Surrogate-model predictions for known or invented materials (not first-principles results)

Task: estimate the ML-r2SCAN+rVV10 with HSE06 band edges result for a substitutional germanium impurity at the phosphorus site (GeP) in CdInPS (R3m) (in the growth environment that most promotes this defect) (remark: further charges may be stable).
Answer: formation energy with Fermi level in mid gap 1.16 eV

Q: What does ML-r2SCAN with HSE06 band edges give for interstitial fluorine (F_i) in Al3Ge2O14Sr3Ta (P321) (in the growth environment that most promotes this defect) (remark: further charges may be stable)?
A: The formation energy with Fermi level in mid gap is 1.59 eV.

Q: What does ML-r2SCAN with HSE06 band edges give for a substitutional nitrogen impurity at the oxygen site (NO) in MgO6PtSr3 (R-3c) (in the growth environment that most promotes this defect) (remark: further charges may be stable)?
A: The formation energy with Fermi level in mid gap is 3.53 eV.

Q: What does ML-r2SCAN+rVV10 with HSE06 band edges give for Ir on S's site in As2S9 (P321) (in the growth that favours it most) (remark: further charges may be stable)?
A: The formation energy with Fermi level in mid gap is 3.29 eV.

Task: estimate the ML-r2SCAN with HSE06 band edges result for a substitutional lithium impurity at the zinc site (LiZn) in wurtzstannite Cu2S4SnZn (in the growth environment that most promotes this defect) (remark: further charges may be stable).
Answer: formation energy with Fermi level in mid gap 0.20 eV

Task: estimate the ML-r2SCAN with HSE06 band edges result for Te vacancy in Zn2SiTe4 (P-62c) (in the growth that favours it most) (remark: further charges may be stable).
Answer: formation energy with Fermi level in mid gap 2.06 eV

Q: What does an ML model of the study of a defect (r2SCAN, against HSE06's band edges) give for interstitial nitrogen (N_i) in OZn (Fm-3m) (remark: further charges may be stable)?
A: The defect's formation energy in mid-gap, under the growth that favours it is 5.44 eV.

Q: What does ML-r2SCAN with HSE06 band edges give for an oxygen-on-fluorine antisite (OF) in FGe2O17Se3Y5 (P-1) (in the growth environment that most promotes this defect) (remark: further charges may be stable)?
A: The formation energy with Fermi level in mid gap is -0.12 eV.